# Surrogate-model predictions for materials that may not exist (not first-principles results)

When Cs3Te3Y (P213, No. 198) is calculated with ML-r2SCAN+rVV10 (remark: without LO-TO splitting), the highest zone-center phonon frequency is 177 cm⁻¹.
When La8GaAl7O24 (Pm-3m) is calculated with ML-HSE06 (remark: without LO-TO splitting), the highest zone-center phonon frequency is 812 cm⁻¹.
We ran ML-r2SCAN+rVV10 on strontium thioaluminate (Cccm, No. 66) (remark: without LO-TO splitting) and found that its highest zone-center phonon frequency is 528 cm⁻¹.
When CrNp3O11Si (Fmm2, No. 42) is calculated with ML-r2SCAN (remark: without LO-TO splitting), the highest zone-center phonon frequency is 873 cm⁻¹.
We ran ML-r2SCAN on Ba2Ge2Te8Ti (P4bm, No. 100) (remark: without LO-TO splitting) and found that its highest zone-center phonon frequency is 278 cm⁻¹.
When AuS3Ta (Cmcm, No. 63) is calculated with ML-r2SCAN+rVV10 (remark: without LO-TO splitting), the highest zone-center phonon frequency is 420 cm⁻¹.
We ran ML-r2SCAN+U on Li2O11ScSiV4 (R3, No. 146) (remark: without LO-TO splitting) and found that its highest zone-center phonon frequency is 806 cm⁻¹.
We ran ML-r2SCAN on tetragonal gadolinium molybdate (remark: without LO-TO splitting) and found that its highest zone-center phonon frequency is 987 cm⁻¹.
We ran ML-r2SCAN on CuTiTeO6 (P42nm) (remark: without LO-TO splitting) and found that its highest zone-center phonon frequency is 785 cm⁻¹.
We ran ML-r2SCAN on Na6HfTaS16 (P-1) (remark: without LO-TO splitting) and found that its highest zone-center phonon frequency is 508 cm⁻¹.
We ran ML-r2SCAN on H6K2O6Pt (P-31m, No. 162) (remark: without LO-TO splitting) and found that its highest zone-center phonon frequency is 3472 cm⁻¹.
We ran ML-r2SCAN+rVV10 on BaOSeZn (P1, No. 1) (remark: without LO-TO splitting) and found that its highest zone-center phonon frequency is 587 cm⁻¹.
We ran ML-r2SCAN+U on Li4MnPdO6 (C2) (remark: without LO-TO splitting) and found that its highest zone-center phonon frequency is 630 cm⁻¹.
We ran ML-r2SCAN+U on InLuNiO5Sr (C2/m, No. 12) (remark: without LO-TO splitting) and found that its highest zone-center phonon frequency is 640 cm⁻¹.
When O7SW2 (Pmn21, No. 31) is calculated with ML-r2SCAN+rVV10 (remark: without LO-TO splitting), the highest zone-center phonon frequency is 1155 cm⁻¹.
We ran ML-r2SCAN on Ba2GeO10Zr3 (P63/mmc, No. 194) (remark: without LO-TO splitting) and found that its highest zone-center phonon frequency is 848 cm⁻¹.